Properties predicted by machine learning for known or invented materials.

Mg13Nb4Zn2S [P3m1] by ML-r²SCAN+rVV10 => absorption cross section per unit volume of a small sphere in water from 400 to 700 nm 15.0 μm²/μm³
ZrAl5Ga2Mo [Cmmm] by ML-r2SCAN => absorption cross section per unit volume of a small sphere in water from 400 to 700 nm 8.20 μm²/μm³
Hf4Zr24Al3Si [P31m] by ML-r2SCAN => absorption cross section per unit volume of a small sphere in water from 400 to 700 nm 13.5 μm²/μm³
CaPrZn6Rh4 [I4/mmm] by ML-r2SCAN => absorption cross section per unit volume of a small sphere in water from 400 to 700 nm 17.3 μm²/μm³
ZnZrPt6 [P3m1] by ML-r2SCAN => absorption cross section per unit volume of a small sphere in water from 400 to 700 nm 9.1 μm²/μm³
Ba2SrPt2 [P4/mbm] by ML-r2SCAN => absorption cross section per unit volume of a small sphere in water from 400 to 700 nm 17.1 μm²/μm³
TaNb6Ru [I4/mmm] by ML-r2SCAN => absorption cross section per unit volume of a small sphere in water from 400 to 700 nm 11.4 μm²/μm³
Ti4In2CuAu [I-42m] by ML-r2SCAN => absorption cross section per unit volume of a small sphere in water from 400 to 700 nm 15.5 μm²/μm³
Y2Se [Cmcm] by ML-r2SCAN => absorption cross section per unit volume of a small sphere in water from 400 to 700 nm 23.8 μm²/μm³
Zr5Bi3N [P63/mcm] by ML-r2SCAN => absorption cross section per unit volume of a small sphere in water from 400 to 700 nm 13.9 μm²/μm³
Ir2Si3 [Cmc21] by ML-r2SCAN => absorption cross section per unit volume of a small sphere in water from 400 to 700 nm 10.4 μm²/μm³
LaCrSb3 [Pbcm] by ML-r2SCAN => absorption cross section per unit volume of a small sphere in water from 400 to 700 nm 14.1 μm²/μm³
Sr3Ca2Nb5Si10Ru5 [P63/mmc] by ML-r2SCAN => absorption cross section per unit volume of a small sphere in water from 400 to 700 nm 13.9 μm²/μm³
YHfIr [P-62m] by ML-r2SCAN => absorption cross section per unit volume of a small sphere in water from 400 to 700 nm 13.6 μm²/μm³
Ba3Y6NbSnAu9 [P4/mmm] by ML-r2SCAN => absorption cross section per unit volume of a small sphere in water from 400 to 700 nm 25.2 μm²/μm³
CrPd5Au2 [I4/mmm] by ML-r2SCAN => absorption cross section per unit volume of a small sphere in water from 400 to 700 nm 17.7 μm²/μm³
Sc15Co12Sn7Ir5Au2 [Fmmm] by ML-r2SCAN => absorption cross section per unit volume of a small sphere in water from 400 to 700 nm 12.6 μm²/μm³
NbCuSi2 [P4/nmm] by ML-r2SCAN => absorption cross section per unit volume of a small sphere in water from 400 to 700 nm 9.2 μm²/μm³
Au5AgSn [Cmcm] by ML-r2SCAN => absorption cross section per unit volume of a small sphere in water from 400 to 700 nm 20.1 μm²/μm³
Co2Rh11 [I-43m] by ML-r2SCAN => absorption cross section per unit volume of a small sphere in water from 400 to 700 nm 7.49 μm²/μm³
Ba4ZrSb3O12 [Im-3m] by ML-r2SCAN => absorption cross section per unit volume of a small sphere in water from 400 to 700 nm 2.99 μm²/μm³
TaAuSn4 [F-43m] by ML-r2SCAN => absorption cross section per unit volume of a small sphere in water from 400 to 700 nm 11.0 μm²/μm³
Mo2GaB2 [Pmmn] by ML-r2SCAN => absorption cross section per unit volume of a small sphere in water from 400 to 700 nm 8.71 μm²/μm³
Ca2PdGe3 [P-3m1] by ML-r2SCAN => absorption cross section per unit volume of a small sphere in water from 400 to 700 nm 13.3 μm²/μm³